Estimates, from a fitted model

Columns: ML-estimated fundamental band gap [eV]; ML-estimated incompressibility [GPa]; ML-estimated isotropic shear modulus [GPa]; ML-estimated formation enthalpy [eV/atom]; ML-estimated Debye temperature θ_D [K]
AlSn3As3 is 0.64, 45, 29.5, -0.21, 250
Cu0.78Ga0.59In0.41Se2 is 1.33, 55, 24.9, -0.58, 237
Fe0.1Mn1.9V2O7 (C2/m, monoclinic) is 1.75, 100, 33.0, -2.30, 409
Sr3FeClS4 (I4/mcm, tetragonal) is 1.55, 48, 23.5, -1.98, 277
Ba2Ti2Ge3N8 is 2.45, 120, 67, -0.90, 459
ErCaBrO2 is 5.63, 70, 35.4, -3.38, 301
Ba2YAl0.01In0.99Se5 is 2.30, 43, 22.2, -1.84, 212
LiZr2BO6 (C2/c) is 5.41, 140, 74, -3.31, 571